# Surrogate-model predictions for materials that may not exist

KCdCr4Se8 (space group F-43m); ML-r2SCAN; shear modulus of elasticity: 16.4 GPa
PrIn2Sn (space group P4/mmm); ML-r²SCAN+D4; shear modulus of elasticity: 26.4 GPa
MnGeO2 (space group I-42d); ML-r2SCAN; shear modulus of elasticity: 12.1 GPa
RbAlAs2SeS4 (space group P1); ML-r2SCAN; shear modulus of elasticity: 8.1 GPa